Values estimated by a neural network for real and hypothetical materials (not first-principles results):

[ML-r2SCAN] cubic Zn4Te3O in P-43m: Fröhlich electron-phonon coupling parameter for holes = 0.75